Throughout this document, values are a machine-learned model's estimates of what the named functional would produce, not calculations or measurements. Some random noise has been added.

The value we adopt for the ML-predicted r2SCAN interfacial work of separation (both surfaces relaxed, impurity retained by the one that binds it more strongly) of the Pt(111)/B-ended ReB2(0001) (rhenium diboride structure) interface after the addition of O at 1/4 monolayer coverage (remark: not checked against measurements) is 1.2 J/m2.
Method: ML-predicted HSE06; property: trap binding energy (last interstitial only, all species neutral, positive if trapped); structure: the Ti_i defect bound to a complex of one vacancy and one In on adjoining lattice sites in Si; value: about 2.3 eV.
ML-predicted r2SCAN interfacial segregation energy (energy at the preferred interface site, taking the semiconductor interior as zero) for one Hf atom in an interstitial position placed at the Ca5Ge3 (relaxed from COD 1525750)-on-Si(110) interface (remark: an idealized interface): -1.3 eV.
Here the best-site segregation energy for a substitutional Zn atom placed at the Re2P-on-Si(001) interface (remark: an idealized interface) is given by ML-predicted r2SCAN as about -2.2 eV.
In the ML-predicted r2SCAN description of HfO2(101) (tetragonal zirconia structure) coated with In(101), with Ti at 1/2 monolayer coverage at the boundary (remark: not checked against measurements), the relaxed work of separation is 0.7 J/m2.
Question: For the W(110)/MoN(10-11) (δ-MoN structure) junction incorporating H impurities at 3.5e14 cm⁻² (remark: not checked against measurements), what is the work of separation (relaxed, with the impurity staying on whichever surface gives the lower energy) in ML-predicted r2SCAN? Answer: 3.3 J/m².
